{"compound": "rhombohedral Sc₂SiSe", "space_group": "R3̄m", "system": "(101̄4) face", "method": "an ML model of the study of adsorption in HSE06+D4 (starting from r2SCAN+rVV10's structures)", "HSE06-D4 adsorption energy of CO [eV]": -1.08}
{"compound": "monoclinic Ni₂Te₂SeS", "space_group": "Cm", "system": "(310) face", "method": "ML-DFT-r2SCAN", "r²SCAN adsorption energy of N [eV]": 1.70}
{"compound": "tetragonal LaY₂HfScIn₃", "space_group": "P4/mbm", "system": "(210) face", "method": "ML-RPBE", "nitrogen adsorption energy calculated with the RPBE functional [eV]": -2.65}
{"compound": "tetragonal Y₄Rh₃Bi₈", "space_group": "P4̄m2", "system": "(113) face", "method": "ML-RPBE", "nitrogen adsorption energy calculated with the RPBE functional [eV]": 0.13}
{"compound": "monoclinic TiFe₄₀Ag₇", "space_group": "Cm", "system": "(001) face", "method": "ML-RPBE", "RPBE adsorption energy of OH [eV]": -0.13}
{"compound": "orthorhombic Pt₂GeSi", "space_group": "Pmc2₁", "system": "(010) face", "method": "ML-RPBE", "RPBE adsorption energy of CO [eV]": -0.57}
{"compound": "MnCoNiAs", "space_group": "F-43m", "system": "(311) surface", "method": "ML-RPBE", "oxygen adsorption energy calculated with the RPBE functional [eV]": -0.17}
{"compound": "orthorhombic Y₇Ga₂Te₂", "space_group": "Imm2", "system": "(112) face", "method": "ML-DFT-r2SCAN", "r2SCAN Ead(NH₃) [eV]": -1.29}
{"compound": "cubic Pt₃Hg₂Se₂", "space_group": "I2₁3", "system": "(100) face", "method": "ML-DFT-r2SCAN", "r2SCAN Ead(CO) [eV]": -1.68}
{"compound": "orthorhombic BaCaPt₁₀", "space_group": "Pmmm", "system": "(001) face", "method": "ML-RPBE", "RPBE adsorption energy of OH [eV]": -0.59}
{"compound": "monoclinic ScZn₁₁Al", "space_group": "C2/m", "system": "(001) face", "method": "ML-RPBE", "RPBE adsorption energy of OH [eV]": -0.68}
{"compound": "orthorhombic U₂Ru₅Ge", "space_group": "Pbam", "system": "(041) face", "method": "ML-DFT-r2SCAN", "r²SCAN adsorption energy of H [eV]": -0.92}
{"compound": "Fe3O4", "space_group": "Cmcm", "system": "(021) surface", "method": "ML-RPBE", "hydrogen adsorption energy calculated with the RPBE functional [eV]": -0.59}
{"compound": "YSGe", "space_group": "P63mc", "system": "(10-12) surface", "method": "ML-DFT-r2SCAN", "r²SCAN adsorption energy of Cl [eV]": -2.39}
{"compound": "cubic Tl₄V₄O₁₃", "space_group": "F4̄3m", "system": "(111) face", "method": "ML-RPBE", "RPBE adsorption energy of CH₃ [eV]": 0.25}
{"compound": "triclinic Pt₂SeO₅", "space_group": "P1̄", "system": "(112̄) face", "method": "an ML model of the study of adsorption in HSE06 (starting from r2SCAN's structures)", "E_ads(F) from HSE06 [eV]": 0.42}
{"compound": "orthorhombic Nd₃InO₆", "space_group": "Cmc2₁", "system": "(110) face", "method": "ML-RPBE", "RPBE adsorption energy of CO [eV]": -0.32}
{"compound": "trigonal Ti₃Ni₄Zn₂", "space_group": "P3̄m1", "system": "(112̄0) face", "method": "ML-DFT-r2SCAN", "r2SCAN Ead(CO) [eV]": -2.52}
{"compound": "TaRhMn", "space_group": "Pnma", "system": "(210) surface", "method": "ML-DFT-r2SCAN", "r²SCAN adsorption energy of N [eV]": -1.85}
{"compound": "SrSiTeO6", "space_group": "P312", "system": "(0001) surface", "method": "an ML model of the study of adsorption in HSE06+D4 (starting from r2SCAN's structures)", "HSE06-D4 adsorption energy of CO [eV]": -0.59}
{"compound": "orthorhombic GdCo", "space_group": "Cmcm", "system": "(010) face", "method": "ML-DFT-r2SCAN", "r²SCAN adsorption energy of H [eV]": -0.81}
{"compound": "monoclinic Si₅O₂N₅", "space_group": "C2/m", "system": "(101) face", "method": "ML-DFT-r2SCAN", "r²SCAN adsorption energy of H [eV]": -0.97}
{"compound": "CaAu4Cd2", "space_group": "I4/mmm", "system": "(101) surface", "method": "an ML model of the study of adsorption in HSE06+D4 (starting from r2SCAN's structures)", "adsorption energy ΔE_H calculated with HSE06+D4 [eV]": -0.10}
{"compound": "hexagonal AcSi₂", "space_group": "P6/mmm", "system": "(101̄0) face", "method": "ML-RPBE", "RPBE adsorption energy of OH [eV]": -0.86}